Ga7In5 (P1, #1); ML-r²SCAN (remark: without LO-TO splitting); maximum zone-center phonon frequency (no LO-TO splitting) 193 1/cm
MoFe2TiSr4O12 (Fm-3m, #225); ML-r²SCAN+U; estimated bandgap 2.0 eV